Predictions of a model fitted to DFT for known or invented materials (not first-principles results)

The (010) surface plane of CsTiON in Pca2_1, #29 (from the bulk band edges) was studied in ML-hybrid DFT (HSE06), where its ionization potential (IP) equals 2.8 eV. Within ML-DFT (r2SCAN), the (10-17) surface plane of KHoTe2 in R-3m, #166 (from the bulk band edges) (remark: 4f levels left out) is found to have an ionization potential (IP) of 4.4 eV. Within ML-DFT (r2SCAN), the (001) surface plane of Sr2Ca6Nb4P3N9 in C2/c, #15 (from the bulk band edges) is found to have an ionization potential (IP) of 3.3 eV. Within ML-hybrid DFT (HSE06), the (131) surface plane of AlH2P3O10 in Cmmm, #65 (from the bulk band edges) is found to have an ionization potential (IP) of 9.5 eV. The (111) surface plane of BaLi2PbS4 in I-42m, #121 (from the bulk band edges) was studied in ML-DFT (r2SCAN), where its ionization potential (IP) equals 5.4 eV. The (131) surface plane of Fe2(OH)3Cl in C2/m, #12 (from the bulk band edges) was studied in ML-r2SCAN+U, where its ionization potential (IP) equals 4.7 eV. Within ML-hybrid DFT (HSE06), the (10-11) surface plane of ZnZr(BO3)2 in R-3c, #167 (from the bulk band edges) is found to have an ionization potential (IP) of 8.7 eV. Within ML-DFT (r2SCAN), the (100) surface plane of MnGeBO5 in Pnma, #62 (from the bulk band edges) is found to have an ionization potential (IP) of 7.7 eV. Within ML-hybrid DFT (HSE06), the (101) surface plane of Cu4Si2TeO10 in I-42d, #122 (from the bulk band edges) is found to have an ionization potential (IP) of 7.2 eV. The (001) surface plane of NaLiSiH6O6 in P-1, #2 (from the bulk band edges) was studied in ML-r2SCAN+rVV10, where its ionization potential (IP) equals 6.5 eV. The (12-1) surface plane of Cs2HgSnSe4 in P-1, #2 (from the bulk band edges) was studied in ML-hybrid DFT (HSE06), where its ionization potential (IP) equals 5.3 eV. Within ML-hybrid DFT (HSE06), the (132) surface of Sr5Pr4Gd6S20 in C2 (from the bulk band edges) (remark: 4f levels left out) is found to have an ionization potential (IP) of 5.8 eV. The (111) surface plane of Ra2CoMoO6 in Fm-3m, #225 (from the bulk band edges) was studied in ML-r2SCAN+U, where its ionization potential (IP) equals 4.3 eV. Within ML-r2SCAN+rVV10, the (001) surface plane of TlReO2F4 in P-42_1m, #113 (from the bulk band edges) is found to have an ionization potential (IP) of 7.7 eV. Within ML-hybrid DFT (HSE06), the (100) surface plane of BaCs2Te2 in Pnma, #62 (from the bulk band edges) is found to have an ionization potential (IP) of 3.6 eV. Within ML-r2SCAN+U, the (001) surface plane of Sr3MnScO6 in C2/c, #15 (from the bulk band edges) is found to have an ionization potential (IP) of 4.1 eV. Within ML-DFT (r2SCAN), the (001) surface plane of K2B2Se3O in C2, #5 (from the bulk band edges) is found to have an ionization potential (IP) of 4.6 eV. Within ML-DFT (r2SCAN), the (110) surface plane of Sr2PtMnO6 in P2_1/c, #14 (from the bulk band edges) is found to have an ionization potential (IP) of 4.8 eV. Within ML-r2SCAN+U, the (101) surface plane of InMoO4 in P2_1, #4 (from the bulk band edges) is found to have an ionization potential (IP) of 6.3 eV. The (010) surface plane of BiMg3Al5Te9 in P1, #1 (from the bulk band edges) was studied in ML-hybrid DFT (HSE06), where its ionization potential (IP) equals 5.8 eV. The (001) surface plane of Sc2Ga5As7 in C2/c, #15 (from the bulk band edges) was studied in ML-r2SCAN+rVV10, where its ionization potential (IP) equals 5.0 eV. Within ML-hybrid DFT (HSE06), the (100) surface plane of GaTa3N6 in Cmc2_1, #36 (from the bulk band edges) is found to have an ionization potential (IP) of 6.3 eV. The (01-1) surface of C16H11Cl4CsO6 in P-1 (from the bulk band edges) was studied in ML-hybrid DFT (HSE06), where its ionization potential (IP) equals 6.2 eV. Within ML-hybrid DFT (HSE06), the (001) surface plane of ordered ZnSnSb0.5P1.5 in C2, #5 (from the bulk band edges) is found to have an ionization potential (IP) of 4.7 eV.